| Compound | Space group | Theory | Formation energy per atom [eV atom⁻¹] |
|---|---|---|---|
| hexagonal niobium uranium boride NbU$_{3}$B$_{2}$ | P6/mmm | ML-r²SCAN | -0.2 |